Estimated by a model fitted to DFT

Cmcm YGe(001)/Im3̄m K(110) stack | estimated r²SCAN+rVV10 | work of separation 0.64 J m-2
P6₃/mmc Ru(0001)/I4₁md NbAs(103) stack | estimated r²SCAN+rVV10 | work of separation 3.49 J m-2